Output of a DFT surrogate for materials that may not exist.

Compound & Space group & Functional & Result \\
\hline
CuGeS3 & C2/m & ML-r²SCAN+rVV10 & B$_{0}$ 36.1 GPa \\
HfNi$_{5}$P & P4/mmm & ML-r²SCAN & modulus of rigidity 69 GPa \\